ML estimates (not calculations):

Calculations on the (0001) surface of W4B7N7S8 [P-6] with ML-DFT-r2SCAN yield an ionisation energy of 5.28 eV.